* a-Si–La–Y–Sc–O (24.6 at.% Si, 3.5 at.% La, 3.5 at.% Y, 3.5 at.% Sc and 64.9 at.% O): ML-hybrid DFT (HSE06) (remark: a learned potential made the glass) predicted gap with tail states 5.82 eV
* amorphous Sc77Al23 oxide: ML-hybrid DFT (HSE06) (remark: a learned potential made the glass) predicted gap with tail states 5.12 eV
* a-GaSiAsTeSe (atomic ratio Ga:Si:As:Te:Se = 13:5:15:56:11): ML-hybrid DFT (HSE06) (remark: a learned potential made the glass) predicted gap without tail states 1.46 eV
* a-Al–Si–Sc–O (20.3 at.% Al, 12 at.% Si, 5.3 at.% Sc and 62.4 at.% O): ML-DFT (r2SCAN) (remark: a learned potential made the glass) predicted gap with tail states 4.32 eV
* a-Si–Al–Sc–O (21.4 at.% Si, 12.9 at.% Al, 1.4 at.% Sc and 64.3 at.% O): ML-DFT (r2SCAN) (remark: a learned potential made the glass) predicted gap with tail states 4.50 eV
* amorphous Ta42Se36Ti13La9 oxynitride with 31% N: ML-DFT (r2SCAN) (remark: a learned potential made the glass) predicted gap with tail states 2.25 eV
* a-Ti–Si–O (16.7 at.% Ti, 16.7 at.% Si and 66.7 at.% O): ML-DFT (r2SCAN) (remark: a learned potential made the glass) predicted gap with tail states 3.15 eV
* a-Sc–Si–Al–O–N (21.8 at.% Sc, 17.7 at.% Si, 1.6 at.% Al, 35.3 at.% O and 23.5 at.% N): ML-hybrid DFT (HSE06) (remark: a learned potential made the glass) predicted gap with tail states 4.01 eV
* a-Ta–Al–Si–O (13.2 at.% Ta, 10.9 at.% Al, 8.9 at.% Si and 67.1 at.% O): ML-hybrid DFT (HSE06) (remark: a learned potential made the glass) predicted gap with tail states 4.89 eV
* amorphous As83Ti17 oxide: ML-hybrid DFT (HSE06) (remark: a learned potential made the glass) predicted gap with tail states 4.33 eV
* a-Ta–Si–O–N (23.9 at.% Ta, 8 at.% Si, 53.2 at.% O and 15 at.% N): ML-DFT (r2SCAN) (remark: a learned potential made the glass) predicted gap with tail states 2.69 eV
* a-GeSiS (atomic ratio Ge:Si:S = 9:19:72): ML-hybrid DFT (HSE06) (remark: a learned potential made the glass) predicted gap without tail states 3.42 eV
* a-Si–Sc–O–N (29.9 at.% Si, 7.5 at.% Sc, 45.7 at.% O and 16.9 at.% N): ML-hybrid DFT (HSE06) (remark: a learned potential made the glass) predicted gap with tail states 4.40 eV
* amorphous Ge59Si7Te34: ML-hybrid DFT (HSE06) (remark: a learned potential made the glass) predicted gap without tail states 1.35 eV
* amorphous Sb33Ga23Ge12Te26Se6: ML-hybrid DFT (HSE06) (remark: a learned potential made the glass) predicted gap without tail states 1.42 eV
* a-Te–O–N (37 at.% Te, 40.9 at.% O and 22 at.% N): ML-DFT (r2SCAN) (remark: a learned potential made the glass) predicted gap with tail states 1.77 eV
* a-Si–Ta–O (17.4 at.% Si, 13.7 at.% Ta and 68.9 at.% O): ML-DFT (r2SCAN) (remark: a learned potential made the glass) predicted gap with tail states 4.03 eV
* amorphous Al62Si32Sc6 oxide: ML-hybrid DFT (HSE06) (remark: a learned potential made the glass) predicted gap with tail states 5.58 eV
* a-Si–Mg–O–N (24.4 at.% Si, 16.3 at.% Mg, 48.1 at.% O and 11.3 at.% N): ML-DFT (r2SCAN) (remark: a learned potential made the glass) predicted gap with tail states 3.52 eV
* a-SbTeSeS (atomic ratio Sb:Te:Se:S = 17:55:14:14): ML-r²SCAN+D3 (remark: a learned potential made the glass) predicted gap without tail states 0.96 eV
* a-Si–Mg–Sc–O (17.9 at.% Si, 16.7 at.% Mg, 5.2 at.% Sc and 60.2 at.% O): ML-DFT (r2SCAN) (remark: a learned potential made the glass) predicted gap with tail states 4.33 eV
* a-GeSiTe (atomic ratio Ge:Si:Te = 33:14:53): ML-r²SCAN+D3 (remark: a learned potential made the glass) predicted gap without tail states 1.06 eV
* a-GaSiSbS (atomic ratio Ga:Si:Sb:S = 5:7:74:14): ML-r²SCAN+D3 (remark: a learned potential made the glass) predicted gap without tail states 1.09 eV
* a-Si–Y–O–N (31 at.% Si, 3.4 at.% Y, 62.3 at.% O and 3.3 at.% N): ML-hybrid DFT (HSE06) (remark: a learned potential made the glass) predicted gap with tail states 5.34 eV